Estimates, from a fitted model

For each compound: ML-estimated highest zone-center phonon frequency [cm-1]; ML-estimated thermal conductivity [W/(m K)]; ML-estimated bulk modulus [GPa]; ML-estimated melting temperature T_m [kelvins]; ML-estimated atomic volume [Å³]
ZnSbS3 = 372 1.11 31 894 23
Ag3PS3 = 500 0.370 34 850 21
LuZnAsO (R-3m) = 466 2.77 100 1871 16.8
Ru3Zn2O8 (ruthenium zinc oxide) = 680 4.99 170 1482 11.0
Ba3Ga2WO9 (barium gallium tungsten oxide) = 805 2.50 130 1850 13.8
Na4Zr5O12 = 758 3.55 120 1971 13.1
Ge0.88Ga0.12 = 292 17.0 68 753 22
monoclinic KFe(SeO4)2 (C2/m) = 949 2.80 34 926 14.7
RbCo3ClO7 = 1041 1.81 54 1166 14.3
tetragonal NaTiC2 (sodium titanium carbide) (P4_2/mmc) = 1126 17.4 90 1740 12.7
LaRh0.52Mn0.48O3 (lanthanum rhodium manganese oxide) = 634 2.51 150 1939 12.2
Be0.94Zn0.06Cr0.0067Al1.9917Fe0.0016O4 = 919 20.2 240 2120 8.3
Tb3SnC (terbium tin carbide) = 374 14.9 90 2150 23
Na3O4 (sodium oxide) = 880 2.79 38 778 13.0
Pb2SI2 = 221 0.419 23 823 35
Cl3NaO14Tl4 = 1014 1.05 35 686 15.9
Pd0.99Ni0.01S (palladium nickel sulfide) = 406 8.8 120 1283 17.2
AsGePt = 302 8.9 160 1349 17.6
IrCuO4 (iridium copper oxide) = 722 7.4 170 1119 10.5
TaCuO4 (tantalum copper oxide) = 855 4.35 150 1602 11.2
Ca3C0.02Si0.98O = 409 1.70 68 1834 21
Sr2CoB2O6 = 1281 2.82 100 1562 11.6
CsKPdC2 (cesium potassium palladium carbide) = 1826 2.26 30 1059 27
Cs7Fe4F19 (cesium iron fluoride) = 570 1.51 22 889 19.4